* V3Se4 (P63/m, #176): ML-r²SCAN (remark: without LO-TO splitting) ω_max(Γ) 293 cm^-1
* Ag3NaMo2O8 (C2/c, #15): ML-r²SCAN (remark: without LO-TO splitting) ω_max(Γ) 891 cm^-1
* SbP2S6 (R3, #146): ML-r²SCAN+rVV10 (remark: without LO-TO splitting) ω_max(Γ) 574 cm^-1
* CuZnCo4S8 (F-43m, #216): ML-r²SCAN (remark: without LO-TO splitting) ω_max(Γ) 407 cm^-1
* K2Ba2Hf3In2Pd4Au2 (P1, #1): ML-r²SCAN (remark: without LO-TO splitting) ω_max(Γ) 200 cm^-1
* Bi2Ni2O5 (P2, #3): ML-r²SCAN+U (remark: without LO-TO splitting) ω_max(Γ) 620 cm^-1
* Na17Al5O16 (Cm, #8): ML-PBE0 (remark: without LO-TO splitting) ω_max(Γ) 830 cm^-1
* Ni2FeTe2 (P21/m, #11): ML-r²SCAN+rVV10 (remark: without LO-TO splitting) ω_max(Γ) 247 cm^-1
* AgInSnSe4 (I-4): ML-r²SCAN+rVV10 (remark: without LO-TO splitting) ω_max(Γ) 233 cm^-1
* SmSbSe4 (I41/amd, #141): ML-r²SCAN (remark: without LO-TO splitting) ω_max(Γ) 237 cm^-1
* KIn(IO3)4 (P1): ML-r²SCAN (remark: without LO-TO splitting) ω_max(Γ) 834 cm^-1
* Cu2Ge3O8 (P4332, #212): ML-r²SCANh (remark: without LO-TO splitting) ω_max(Γ) 792 cm^-1
* InCr(BiO3)2 (R-3, #148): ML-r²SCAN+U (remark: without LO-TO splitting) ω_max(Γ) 644 cm^-1
* AlVTe4 (C2221, #20): ML-r²SCAN (remark: without LO-TO splitting) ω_max(Γ) 361 cm^-1
* BeCr3Te4 (P-43m, #215): ML-r²SCAN (remark: without LO-TO splitting) ω_max(Γ) 388 cm^-1
* BaSiTe3 (P-1, #2): ML-r²SCAN+rVV10 (remark: without LO-TO splitting) ω_max(Γ) 400 cm^-1